Approximate values from a learned model

Formula	Space group	Case	Theory	Remark	Result
ScIn₃/AlP(001) Schottky contact	-	-	ML-DFT-r2SCAN	-	γ_int 0.51 J m⁻²
largely disordered LaW gate electrode on HfO₂	-	-	ML-DFT-r2SCAN	a learned potential made the glass	W_sep (unrelaxed) 3.49 J m⁻²
orthorhombic Sr₅Si₂P₆	Pbam	Sc-on-Sr substitution (Sc_Sr)	an ML model of the study of a defect (r2SCAN, against HSE06's band edges)	further charges may be stable	energy of formation of the defect with the Fermi energy at the gap centre, in the growth limit that favours it 0.70 eV
monoclinic Ba₃Hf₂MoO₉	C2/m	-	ML-DFT-HSE06	-	estimated E_gap 1.35 eV